These calculated values have been blurred a little, so none is exact

{"compound": "monoclinic HfO2", "system": "Sc on Hf's site next to W on Hf's site", "method": "approximate HSE06", "transition level above valence band (0/-1) [eV]": 3.94}
{"compound": "In2O3", "system": "Mg on the In site paired with a In vacancy, q = -4, bixbyite", "method": "approximate HSE06", "remark": "The guest and the vacancy have formal charges of one sign, so they may repel, and be kept together only by the definition", "migration barrier (in all three dimensions) [eV]": 2.1}
{"compound": "4H-SiC", "system": "Sc_Si-H_i complex", "method": "approximate HSE06", "binding energy (positive if they attract) (between neutral defects) [eV]": 3.47}